# A fitted model's guesses for known or invented materials (not simulated directly)

ML-DFT-r2SCAN predicts that K8Rb8Po6At10Pd3 in Pmm2, orthorhombic has an ε(0) of 8.7.

ML-r²SCAN and r²SCAN+rVV10 predicts that Mn2SrAs2 in P-3m1, trigonal has an ε(0) of 13.9.

ML-DFT-r2SCAN gives RuZn12Cd3Se16 in C2, monoclinic an ε(0) of 10.6.

ML-PBE0 predicts that CaCl2F4 in Fddd, orthorhombic has an ε(0) of 10.4.

ML-DFT-r2SCAN predicts that Th2Bi2O7 in C2/m, monoclinic has an ε(0) of 25.0.

ML-DFT-r2SCAN gives Bi3NaO4Br2 in Amm2, orthorhombic an ε(0) of 29.3.

ML-HSEsol predicts that Sn3Ga2La2Sr3Sb10 in P-1, triclinic has an ε(0) of 26.0.

ML-DFT-r2SCAN gives Ta8YLu7O32 in C2, monoclinic an ε(0) of 20.5.